Estimated by a model fitted to DFT

We ran ML-predicted r2SCAN+rVV10 on C2/m Ni3Sn4(001) on P63/mmc GaSe(0001) (remark: this method failed a lab check: work of separation) and found that its work of separation W_sep is 0.39 J/m2.
When the MnP-type NiGe(011)/Zr(0001) interface is calculated with ML-predicted r2SCAN+rVV10 (remark: this method has passed no lab check, and failed one on pairs that react), the work of separation W_sep is 3.75 J/m2.
We ran ML-predicted r2SCAN+rVV10 on the YB4(110)/CrB(010) interface and found that its work of separation W_sep is 4.23 J/m2.
We ran ML-predicted r2SCAN+rVV10 on the sinoite-type Si2N2O(110)/Mg(0001) interface (remark: this method failed its lab check) and found that its work of separation W_sep is 1.61 J/m2.
We ran ML-predicted r2SCAN+rVV10 on the FeCo(110)/GaGeTe(0001) interface (remark: this method failed a lab check: work of separation) and found that its work of separation W_sep is 0.92 J/m2.
When the Pt2Si(101)/rhombohedral Al2O3(01-12) interface is calculated with ML-predicted r2SCAN+rVV10 (remark: this method failed a lab check: work of separation), the work of separation W_sep is 1.15 J/m2.
We ran ML-predicted r2SCAN+rVV10 on Fm-3m InTe(100) on Pm-3m FeCo(110) and found that its work of separation W_sep is 1.77 J/m2.
When P6/mmm AlB2(0001) on C2/c Ta6S(10-1) is calculated with ML-predicted r2SCAN+rVV10, the work of separation W_sep is 4.06 J/m2.
When I-4 InPS4(100) on R-3m Bi2Se3(0001) is calculated with ML-predicted r2SCAN+rVV10, the work of separation W_sep is 0.17 J/m2.
When P63/mmc Zr(0001) on F-43m NiMnSb(111) is calculated with ML-predicted r2SCAN+rVV10, the work of separation W_sep is 3.36 J/m2.
We ran ML-predicted r2SCAN+rVV10 on the Ni3Sn4(001)/CsCl(110) interface (remark: this method failed a lab check: work of separation) and found that its work of separation W_sep is 0.4 J/m2.
We ran ML-predicted r2SCAN+rVV10 on P-6m2 ZrTe(11-20) on Imma Zn2SnO4(001) [spinel (100)] (remark: this method failed a lab check: work of separation) and found that its work of separation W_sep is 1.83 J/m2.
When Fm-3m VN(100) on P4/nmm ZrSiS(001) is calculated with ML-predicted r2SCAN+rVV10, the work of separation W_sep is 0.71 J/m2.
When Ni(111) on Ta2C(01−11) (anti-CdI2 structure) is calculated with ML-predicted r2SCAN+rVV10 (remark: this method has passed no lab check, and failed one on pairs that react), the work of separation W_sep is 4.27 J/m2.
We ran ML-predicted r2SCAN+rVV10 on C2/c Cu6Sn5(001) on Pm-3m PrMg(110) and found that its work of separation W_sep is 2.21 J/m2.
We ran ML-predicted r2SCAN+rVV10 on the LaRh2(110)/B6As(10-11) interface (remark: this method failed a lab check: work of separation) and found that its work of separation W_sep is 3.73 J/m2.
When the TiC(100)/TiPtGe(100) interface is calculated with ML-predicted r2SCAN+rVV10 (remark: this method failed a lab check: work of separation), the work of separation W_sep is 1.68 J/m2.
We ran ML-predicted r2SCAN+rVV10 on the NbRh3(110)/WC(11-20) interface and found that its work of separation W_sep is 4.88 J/m2.
When the NbB2(0001)/Sr3BiN(110) interface is calculated with ML-predicted r2SCAN+rVV10 (remark: this method failed a lab check: work of separation), the work of separation W_sep is 1.34 J/m2.
When the Mg(10-10)/LiPd(0001) interface is calculated with ML-predicted r2SCAN+rVV10, the work of separation W_sep is 2.69 J/m2.
We ran ML-predicted r2SCAN+rVV10 on I41md TaP(001) on P6422 TaSi2(10-10) and found that its work of separation W_sep is 4.69 J/m2.
We ran ML-predicted r2SCAN+rVV10 on the SmRh(111)/Fe(110) interface and found that its work of separation W_sep is 3.4 J/m2.
When the anti-rutile-type Ti2N(101)/Ni(111) interface is calculated with ML-predicted r2SCAN+rVV10 (remark: this method has passed no lab check, and failed one on pairs that react), the work of separation W_sep is 3.57 J/m2.
When the CoSi2(110)/BaMoO4(101) interface is calculated with ML-predicted r2SCAN+rVV10 (remark: this method failed a lab check: work of separation), the work of separation W_sep is 0.6 J/m2.